Estimates for ideal, clean interfaces

We ran estimated r²SCAN+rVV10 on Pb(111) (Fm-3m) grown on Ni2Si(101) (Pnma) and found that its work of separation per unit area is 2.1 J m⁻².